ML-r2SCAN predicts that an amorphous SiO2/HfO2 gate stack with 75% Ti–25% Mg oxide dipole layer (remark: a learned potential made the glass; this method failed a lab check; the HfO2 is largely crystalline) has a threshold shift of -0.132 V.

an ML model of the study of adsorption in HSE06 (starting from r2SCAN+rVV10's structures) gives the (0001) surface of Y4Sc2Sn3Ge6 (yttrium scandium tin germanide) [#164] an adsorption energy of O by HSE06 of 0.78 eV.

an ML model of a learned potential predicts that a-Se67Sb33 has a density of 5.17 g/cm³.

ML-r2SCAN predicts that YErHf2Al2O10 [#65] has a hole mass of 1.81 m_e.

ML-HSE06 predicts that LuTiO3Cl [#12] has an electronic permittivity of 4.04.

ML-HSE06 predicts that LaRh2As (lanthanum rhodium arsenide) [#63] has an estimated band gap of 0.00 eV.

ML-HSE06 on a learned potential's paths predicts that oxygen vacancy migration in Sr3Ga2O6 (strontium gallium oxide) [#139] (ion charge: -2, path: the easiest) has a migration barrier of 0.59 eV.

ML-r2SCAN+rVV10 predicts that GeTeS4 [#12] has an estimated band gap of 0.48 eV.

ML-r2SCAN with HSE06 band edges gives a ScCu contact to H-terminated diamond(111) (remark: this method failed a lab check) an electron barrier of 4.20 eV.

ML-r2SCAN+rVV10 gives UIrSi (uranium iridium silicide) [#62] a bulk modulus of 165 GPa.

ML-r2SCAN gives an isolated W impurity in body-centered cubic Pt a heat of solution from its element of -1.72 eV.

ML-HSE06, on the structure from r2SCAN+rVV10 predicts that Cd2TeSe [P-4m2] has an electronic permittivity in HSE06 of 6.69.

ML-r2SCAN+U gives Bi2Mn3O9 (bismuth manganese oxide) [#197] an electron effective mass of 1.46 m_e.

ML-r2SCAN+rVV10 predicts that a-Te44Sb37Ge19 (remark: a learned potential made the glass) has a density of 5.81 g/cm³.

ML-r2SCAN+rVV10 gives F-43m CdS(111)B on P63mc ZnO(10-10) (remark: this method failed a lab check) a work of separation of 1.23 J/m².

ML-r2SCAN predicts that the crystalline NiPt/HfO2 interface (remark: a learned potential made the glass; this method failed a lab check) has an effective work function of 5.05 eV.

ML-r2SCAN+rVV10 with HSE06 band edges predicts that a hexagonal Ti(0001) contact to cubic CdS(111)A (remark: this method failed a lab check) has an electron barrier of 0.14 eV.

ML-r2SCAN predicts that Sr2InAlO5 (strontium indium aluminum oxide) [#74] has an estimated band gap of 2.58 eV.

an ML model of the study of a defect (r2SCAN+rVV10, against HSE06's band edges) predicts that strontium at the aluminum position (SrAl) in Al4Sb3As [#215] (remark: further charges may be stable) has a defect's formation energy in mid-gap, under the growth that favours it of 2.49 eV.

ML-r2SCAN+rVV10 gives a-ZrO2-SiO2 (molar ratio 89:11) (remark: a learned potential made the glass) a formation energy of -3.59 eV/atom.

ML-r2SCAN gives the Ni15Te4Se11(001) surface [#4] a surface energy of 0.31 J/m2.

ML-r2SCAN with HSE06 band edges gives a ScGa2 contact to 6H-SiC(0001) (remark: this method failed a lab check) an electron barrier of 0.96 eV.

ML-r2SCAN+rVV10 with HSE06 band edges gives monolayer BiOBr on ZrTe2 (remark: this method failed a lab check) an electron barrier of 0.13 eV.

an ML model of a dielectric-dependent hybrid+SOC gives BaHf0.75Ti0.25O3/PbTiO3 on SrHfO3(001) (remark: this method failed a lab check) a hole barrier from the first layer into the second of -1.21 eV.

ML-r2SCAN+rVV10 gives a-SiO2-Al2O3-P2O5 (molar ratio 67.5:23.8:8.6) (remark: a learned potential made the glass) a formation energy of -2.94 eV/atom.

ML-HSE06+SOC gives the interface of In0.25Ga0.75As0.75Sb0.25 with In0.125Al0.5Ga0.375As0.25Sb0.75 grown on In0.81Al0.19As(001) (remark: this method failed a lab check) a hole barrier from the first layer into the second of -0.01 eV.

ML-r2SCAN+rVV10 gives La4In3MgTe8 (lanthanum indium magnesium telluride) [#166] a plasma frequency of 1.67 eV.

ML-vdW-DF-cx gives Sb2Te2S [#166] an estimated band gap of 0.04 eV.

ML-r2SCAN on a learned potential's paths predicts that Na_i migration in Na5InP6O18 [#1] (ion charge: 1, path: the easiest) has a migration barrier of 0.55 eV.

ML-HSE06 gives TlSbS2 [#2] an electronic permittivity of 8.9.

ML-r2SCAN+rVV10 gives a neutral zinc vacancy (VZn) in La2AgZn7 intermetallic [#115] (at the Zn-rich extreme) a formation energy of 0.95 eV.

ML-r2SCAN with HSE06 band edges predicts that a Nb3Sn contact to Ge(100) (remark: this method failed a lab check) has an electron barrier of 0.52 eV.